Learned estimates of DFT results for materials that may not exist.

When amorphous Al₀.₆₁Zr₀.₂Hf₀.₁₉Ox is calculated with ML-r2SCAN (remark: a learned potential made the glass), the zero-frequency dielectric constant is 13.6.
When amorphous Si59Zn41 oxide is calculated with ML-r2SCAN (remark: a learned potential made the glass), the zero-frequency dielectric constant is 6.50.
When amorphous Bi–Zn–Se (32 at.% Bi, 23 at.% Zn and 45 at.% Se) is calculated with ML-r2SCAN (remark: a learned potential made the glass), the zero-frequency dielectric constant is 23.6.
We ran ML-r2SCAN on amorphous Hf₀.₈₅Al₀.₀₉Si₀.₀₆O₀.₉₄N₀.₆₈ (remark: a learned potential made the glass) and found that its zero-frequency dielectric constant is 21.8.
When amorphous Al₀.₃₈Zr₀.₃₄Hf₀.₂₈Ox is calculated with ML-r2SCAN (remark: a learned potential made the glass), the zero-frequency dielectric constant is 16.9.
When amorphous Ge27Se38Ti35 is calculated with ML-r2SCAN (remark: a learned potential made the glass), the zero-frequency dielectric constant is 21.1.
When amorphous indium zinc tin oxide (In₀.₅₄Zn₀.₃₆Sn₀.₁O₁.₃₇) is calculated with ML-r2SCAN (remark: a learned potential made the glass), the zero-frequency dielectric constant is 15.2.
When amorphous Pt–Ge–Se (8 at.% Pt, 34 at.% Ge and 58 at.% Se) is calculated with ML-r2SCAN (remark: a learned potential made the glass), the zero-frequency dielectric constant is 12.0.
We ran ML-r2SCAN on amorphous Si–As–Te–Se (24 at.% Si, 18 at.% As, 8 at.% Te and 50 at.% Se) (remark: a learned potential made the glass) and found that its zero-frequency dielectric constant is 7.7.
We ran ML-r2SCAN on amorphous ZnSiOx (Zn:Si = 81:19) (remark: a learned potential made the glass) and found that its zero-frequency dielectric constant is 10.5.
We ran ML-r2SCAN on amorphous Si56C32H12 at 2.254 g/cm³ (remark: a learned potential made the glass) and found that its zero-frequency dielectric constant is 12.5.
When amorphous phosphorus aluminum oxynitride (P₀.₈₄Al₀.₁₆O₁.₁₄₆N₀.₇₉₆) is calculated with ML-r2SCAN (remark: a learned potential made the glass), the zero-frequency dielectric constant is 6.13.
We ran ML-r2SCAN on amorphous Ta67Ti16Si10Cr7 oxide (remark: a learned potential made the glass) and found that its zero-frequency dielectric constant is 17.2.
When amorphous Zn₀.₄₁Ge₀.₂₈Hf₀.₁₉Sn₀.₁₂Ox is calculated with ML-r2SCAN (remark: a learned potential made the glass), the zero-frequency dielectric constant is 13.2.
We ran ML-r2SCAN on amorphous Zr₀.₆₁Al₀.₂₆Si₀.₁₃Ox (remark: a learned potential made the glass) and found that its zero-frequency dielectric constant is 16.5.
We ran ML-r2SCAN on amorphous Ta₀.₅₂Pb₀.₄Sc₀.₀₈Ox (remark: a learned potential made the glass) and found that its zero-frequency dielectric constant is 21.0.
We ran ML-r2SCAN on amorphous indium zinc tin oxide (In₀.₈₆Zn₀.₀₉Sn₀.₀₅O₁.₄₈) (remark: a learned potential made the glass) and found that its zero-frequency dielectric constant is 15.9.
When amorphous Zr73Sc27 oxynitride with 47% N is calculated with ML-r2SCAN (remark: a learned potential made the glass), the zero-frequency dielectric constant is 28.1.
We ran ML-r2SCAN on amorphous Si71Li16Al8B5 oxide (remark: a learned potential made the glass) and found that its zero-frequency dielectric constant is 4.67.
When amorphous Ta–Ge–Se (33 at.% Ta, 19 at.% Ge and 48 at.% Se) is calculated with ML-r2SCAN (remark: a learned potential made the glass), the zero-frequency dielectric constant is 17.2.
We ran ML-r2SCAN on amorphous silicon-boron-carbon-nitrogen (12 at.% Si, 34 at.% B, 40 at.% C and 14 at.% N, ρ = 2.586 g/cm³) (remark: a learned potential made the glass) and found that its zero-frequency dielectric constant is 12.0.
We ran ML-r2SCAN on amorphous Ti₀.₇₄Ga₀.₂₆Ox (remark: a learned potential made the glass) and found that its zero-frequency dielectric constant is 24.5.
We ran ML-r2SCAN on amorphous Sb–Se–S (32 at.% Sb, 31 at.% Se and 37 at.% S) (remark: a learned potential made the glass) and found that its zero-frequency dielectric constant is 20.9.
We ran ML-r2SCAN on amorphous Zr40S40Te20 (remark: a learned potential made the glass) and found that its zero-frequency dielectric constant is 23.0.